Crystal, Symmetry, Case, Functional, Surface formation energy [J/m2]
HfSrAg₂O₄, I-42m, (110) facet, ML-r²SCAN, 0.72
MnBa₃O₅, P4/ncc, (112) facet, ML-r2SCAN+rVV10, 0.83
Zn₂Ba₂BrF₇, P2₁/m, (10-1) facet, ML-r²SCAN, 0.46
TlYLi₂Se₃, Cm, (001) facet, ML-r2SCAN+rVV10, 0.32
ZnTe (zinc telluride), P6₃mc, (11-20) facet, ML-r²SCAN, 0.28
CsThIr3Si3, P4/nmm, (112) surface, ML-r2SCAN+rVV10, 1.21
AlNaTeC₂, R3m, (10-17) facet, ML-r2SCAN+rVV10, 0.71
CuAlHf₂Ca₄Si₆, P4mm, (110) facet, ML-r²SCAN, 1.01